LiScGe2O6 [#15] (at 300 kelvin) was studied in ML-r2SCAN, where its isotopically pure lattice thermal conductivity equals 4 W m⁻¹ K⁻¹.
Within ML-r2SCAN, C12H9InO6 [#26] is found to have an average LTC at 300 K excluding isotope scattering, from r2SCAN Boltzmann transport calculations of 1.5 W m⁻¹ K⁻¹.
Within ML-r2SCAN, Rb2CoS2 [#72] (at 300 kelvin) is found to have an isotopically pure lattice thermal conductivity of 1.4 W m⁻¹ K⁻¹.
Within ML-r2SCAN, La3In5O12 [#230] is found to have an average LTC at 300 K excluding isotope scattering, from r2SCAN Boltzmann transport calculations of 4 W m⁻¹ K⁻¹.
Within ML-r2SCAN+U, Zn3Ni3PdO8 [#166] (at 300 kelvin) is found to have an isotopically pure lattice thermal conductivity of 9 W m⁻¹ K⁻¹.
Within ML-r2SCAN+U, MnSb2O5 [#60] (at 300 kelvin) is found to have an isotopically pure lattice thermal conductivity of 2.2 W m⁻¹ K⁻¹.
Within ML-r2SCAN, Ca2Sc2O5 [Pnma] (temperature: 300) is found to have an average LTC at 300 K excluding isotope scattering, from r2SCAN Boltzmann transport calculations of 4 W m⁻¹ K⁻¹.
Within ML-r2SCAN+rVV10, BiAgO2 [#11] is found to have an average LTC at 300 K excluding isotope scattering, from r2SCAN Boltzmann transport calculations of 4 W m⁻¹ K⁻¹.
Within ML-r2SCAN, Ag2PdSe2O7 [#74] (at 300 kelvin) is found to have an isotopically pure lattice thermal conductivity of 1.0 W m⁻¹ K⁻¹.
Within ML-r2SCAN, Si9Sn6P20 [#10] (temperature: 300) is found to have an average LTC at 300 K excluding isotope scattering, from r2SCAN Boltzmann transport calculations of 9 W m⁻¹ K⁻¹.
KSiBO4 [#82] (temperature: 300) was studied in ML-r2SCAN, where its average LTC at 300 K excluding isotope scattering, from r2SCAN Boltzmann transport calculations equals 7 W m⁻¹ K⁻¹.
Within ML-r2SCAN, Cs2NaLiAg2F8 [#36] is found to have an average LTC at 300 K excluding isotope scattering, from r2SCAN Boltzmann transport calculations of 0.9 W m⁻¹ K⁻¹.
Ca3BiN [Pm-3m] (at 300 K) was studied in ML-r2SCAN, where its isotopically pure lattice thermal conductivity equals 6 W m⁻¹ K⁻¹.
Within ML-r2SCAN, BaCuF5 [#12] (at 300 kelvin) is found to have an isotopically pure lattice thermal conductivity of 1.4 W m⁻¹ K⁻¹.
RbLiThO3 [#111] was studied in ML-r2SCAN, where its average LTC at 300 K excluding isotope scattering, from r2SCAN Boltzmann transport calculations equals 3.1 W m⁻¹ K⁻¹.
Within ML-r2SCAN+rVV10, AuGa5Te8 [#111] (temperature: 300) is found to have an average LTC at 300 K excluding isotope scattering, from r2SCAN Boltzmann transport calculations of 1.2 W m⁻¹ K⁻¹.
Within ML-r2SCAN, calcium ferrite-type SrSc2O4 (at 300 kelvin) is found to have an isotopically pure lattice thermal conductivity of 8 W m⁻¹ K⁻¹.
Within ML-r2SCAN, K4Mg3O5 [#44] (at 300 kelvin) is found to have an isotopically pure lattice thermal conductivity of 2.9 W m⁻¹ K⁻¹.
Li2InGaSe4 [#121] was studied in ML-r2SCAN, where its average LTC at 300 K excluding isotope scattering, from r2SCAN Boltzmann transport calculations equals 9 W m⁻¹ K⁻¹.
CaY2S4 [#122] was studied in ML-r2SCAN+rVV10, where its average LTC at 300 K excluding isotope scattering, from r2SCAN Boltzmann transport calculations equals 2.0 W m⁻¹ K⁻¹.
Within ML-r2SCAN, Zr6Si2O15 [Cm] (at 300 K) is found to have an isotopically pure lattice thermal conductivity of 4 W m⁻¹ K⁻¹.
TlLuSe2 [#8] (temperature: 300) was studied in ML-r2SCAN+rVV10, where its average LTC at 300 K excluding isotope scattering, from r2SCAN Boltzmann transport calculations equals 1.1 W m⁻¹ K⁻¹.
CaPb4(PO4)6 [#148] (at 300 kelvin) was studied in ML-r2SCAN, where its isotopically pure lattice thermal conductivity equals 1.2 W m⁻¹ K⁻¹.
Within ML-r2SCAN+rVV10, YPO3S [#2] (at 300 kelvin) is found to have an isotopically pure lattice thermal conductivity of 3.2 W m⁻¹ K⁻¹.